Surrogate-model predictions for known or invented materials (not simulated directly)

| crystal | symmetry | functional | R(550 nm) [%] |
|---|---|---|---|
| In16Ge3PS12 | P-3m1 | ML-r2SCAN+rVV10 | 32.0 |
| La-Ga-Co-Ag compound La17Ga2Co6Ag2 | I4/mmm | ML-DFT (r2SCAN) | 58.8 |
| Mg-Ni-Ga compound Mg2NiGa | Fm-3m | ML-DFT (r2SCAN) | 61.3 |
| Li2TiTe3Mo5W3 | R-3m | ML-DFT (r2SCAN) | 52.1 |
| Nb2Pt2Ga3Ge | Cm | ML-DFT (r2SCAN) | 51.4 |
| La6ScGe2S14 | P3 | ML-DFT (r2SCAN) | 23.0 |
| Ti2BrN | P63/mmc | ML-DFT (r2SCAN) | 54.0 |
| In2Pd3PtSb4 | P-4m2 | ML-DFT (r2SCAN) | 60.2 |